# Output of a DFT surrogate for known or invented materials

ML-r2SCAN+rVV10 with HSE06 band edges predicts that a beryllium telluride (100)/Na3OCl(100) stack has a valence band discontinuity ΔEv (positive if higher in BeTe) of 2.4 eV.

ML-r2SCAN+rVV10 with HSE06 band edges gives P42/nmc HfO2(100) on I-42d CuGaSe2(101) a valence band discontinuity ΔEv (positive if higher in HfO2) of -3.1 eV.

ML-r2SCAN+rVV10 with HSE06 band edges predicts that a Cu2HgSiSe4(110)/gallium arsenide (110) stack has a valence band discontinuity ΔEv (positive if higher in Cu2HgSiSe4) of -0.3 eV.

ML-r2SCAN+rVV10 with HSE06 band edges gives an antimony selenide (101)/lithium orthotantalate (001) stack a valence band discontinuity ΔEv (positive if higher in Sb2Se3) of 2.3 eV.

ML-r2SCAN+rVV10 with HSE06 band edges gives Pm-3m Na3OCl(110) on F-43m BN(110) a valence band discontinuity ΔEv (positive if higher in Na3OCl) of 3.0 eV.

ML-r2SCAN+rVV10 with HSE06 band edges gives F-43m ZnS(110) on P-1 In4Ge3O12(100) a valence band discontinuity ΔEv (positive if higher in ZnS) of 2.0 eV.

ML-r2SCAN+rVV10 with HSE06 band edges gives P-3m1 Er2O2Se(0001) on Cmcm AgCuS(010) (remark: 4f levels left out) a valence band discontinuity ΔEv (positive if higher in Er2O2Se) of 0.3 eV.

ML-r2SCAN+rVV10 with HSE06 band edges gives a cadmium tin phosphide (110)/indium monosulfide (010) stack a valence band discontinuity ΔEv (positive if higher in CdSnP2) of 0.3 eV.

ML-r2SCAN+rVV10 with HSE06 band edges gives P42/mnm MgF2(100) on Pm-3m LaAlO3(100) a valence band discontinuity ΔEv (positive if higher in MgF2) of -3.3 eV.

ML-r2SCAN+rVV10 with HSE06 band edges gives a gadolinium niobate (22-1)/indium phosphate (001) stack (remark: 4f levels left out) a valence band discontinuity ΔEv (positive if higher in GdNbO4) of -0.6 eV.

ML-r2SCAN+rVV10 with HSE06 band edges gives a cesium azide (100)/strontium oxide (100) stack a valence band discontinuity ΔEv (positive if higher in CsN3) of -1.2 eV.

ML-r2SCAN+rVV10 with HSE06 band edges gives a zinc germanium phosphide (100)/zinc selenide (110) stack a valence band discontinuity ΔEv (positive if higher in ZnGeP2) of 0.6 eV.